Machine-learning estimates for known or invented materials.

Calculations on a (001)-oriented Ta3GaGe4As surface [C2] with ML-DFT (r2SCAN) yield a surface energy of 1.47 J/m².

Calculations on a (100)-oriented YAlGaCo3Ge3 surface [Fm-3m] with ML-DFT (r2SCAN) yield a surface energy of 1.37 J/m².

Calculations on a (110)-oriented Ni3Ta2O7 surface [Cmc2_1] with ML-r2SCAN+U yield a surface energy of 1.16 J/m².

With ML-DFT (r2SCAN), we obtain for the (100) surface of HfTa8MoGa2 [Cccm] a surface energy of 2.42 J/m².